CoRaF$_4$ (I4/mcm)
functional: ML-r2SCAN+U shifted to the HSE06 gap
threshold energy for direct absorption of 10 per micrometer: 7.06 eV

Al$_2$Sr$_4$O$_7$ (P2$_1$/c)
functional: ML-r²SCAN
hole polaron stabilization energy: 390 meV